Estimates for ideal, clean interfaces

Compound & Theory & Work of interfacial separation [J m⁻²] \\
\hline
TmAu(110)/LaNi$_2$(100) junction & ML-r2SCAN+rVV10 & 2.46 \\